Estimates for ideal, clean interfaces

Formula, Theory, Remark, Result
I41/amd YVO4(100) on R-3m RbHoSe2(0001), ML-r2SCAN+rVV10, -, work per unit area to separate the interface into two free surfaces 0.3 J/m²
orthorhombic Ru2Si(001) on orthorhombic Ru4Si3(001), ML-r2SCAN+rVV10, -, work per unit area to separate the interface into two free surfaces 5.5 J/m²
hexagonal PtSn(10-10) on hexagonal Hf3Al3C5(0001), ML-r2SCAN+rVV10, -, work per unit area to separate the interface into two free surfaces 2.43 J/m²
cubic BaNbO3(100) on fluorite ThO2(111), ML-r2SCAN+rVV10, this method failed a lab check: work of separation, work per unit area to separate the interface into two free surfaces 1.11 J/m²
R-3m PdCoO2(01-12) on F-43m ZrCoBi(110), ML-r2SCAN+rVV10, this method failed a lab check: work of separation, work per unit area to separate the interface into two free surfaces 2.8 J/m²
hexagonal MoN(10-10) on cubic VN(100), ML-r2SCAN+rVV10, -, work per unit area to separate the interface into two free surfaces 2.84 J/m²
hexagonal Pd2Si(11-21) on CsCl-type PrHg(111), ML-r2SCAN+rVV10, -, work per unit area to separate the interface into two free surfaces 2.47 J/m²
tetragonal Ti2N(110) on orthorhombic HfSi2(001), ML-r2SCAN+rVV10, -, work per unit area to separate the interface into two free surfaces 3.96 J/m²
fcc Rh(110) on orthorhombic CaTi2O4(021), ML-r2SCAN+rVV10, -, work per unit area to separate the interface into two free surfaces 3.98 J/m²
P6/mmm LaZn5(0001) on P6/mmm SrPd5(0001), ML-r2SCAN+rVV10, -, work per unit area to separate the interface into two free surfaces 4.25 J/m²
P63/mmc Tm(0001) on R-3m KHoS2(10-11), ML-r2SCAN+rVV10, this method failed a lab check: work of separation, work per unit area to separate the interface into two free surfaces 1.48 J/m²
perovskite CaSnO3(001) on orthorhombic SrSnO3(001), ML-r2SCAN+rVV10, -, work per unit area to separate the interface into two free surfaces 3.25 J/m²
orthorhombic Nb2C(100) on zircon-type GdVO4(100), ML-r2SCAN+rVV10, this method failed a lab check: work of separation, work per unit area to separate the interface into two free surfaces 1.96 J/m²
marcasite-type NiSb2(010) on monoclinic ScNbO4(110), ML-r2SCAN+rVV10, this method failed a lab check: work of separation, work per unit area to separate the interface into two free surfaces 0.47 J/m²
P42/mnm IrO2(100) on I-43m Pd16S7(110), ML-r2SCAN+rVV10, -, work per unit area to separate the interface into two free surfaces 2.41 J/m²
tetragonal Zr5Te4(100) on cubic AgCl(110), ML-r2SCAN+rVV10, this method failed a lab check: work of separation, work per unit area to separate the interface into two free surfaces 1.36 J/m²
P42/mnm Ti2N(110) on Fm-3m Rb2TeCl6(111), ML-r2SCAN+rVV10, this method failed a lab check: work of separation, work per unit area to separate the interface into two free surfaces 2.16 J/m²
P4/mmm FePd(001) on Pnma Ru2Si(100), ML-r2SCAN+rVV10, -, work per unit area to separate the interface into two free surfaces 5.77 J/m²
Pmmn TaNi3(100) on R-3c Cr2O3(0001), ML-r2SCAN+rVV10, this method failed a lab check: work of separation, work per unit area to separate the interface into two free surfaces 2.73 J/m²
cubic ScPd3(100) on tetragonal YSi2(101), ML-r2SCAN+rVV10, -, work per unit area to separate the interface into two free surfaces 3.33 J/m²
Pd(001) on NiSi(111) (MnP structure), ML-r2SCAN+rVV10, "this method has passed no lab check, and failed one on pairs that react", reversible work per unit area to separate the interface into two free surfaces 4.1 J/m²
Pm-3m VTc(110) on Cmcm InVO4(001), ML-r2SCAN+rVV10, this method failed a lab check: work of separation, work per unit area to separate the interface into two free surfaces 2.74 J/m²
film of Be(0001) on TaC(110), ML-r2SCAN+rVV10, "this method has passed no lab check, and failed one on pairs that react", reversible work per unit area to separate the interface into two free surfaces 3.96 J/m²
rock-salt LaBi(100) on tetragonal MoSi2(001), ML-r2SCAN+rVV10, -, work per unit area to separate the interface into two free surfaces 1.68 J/m²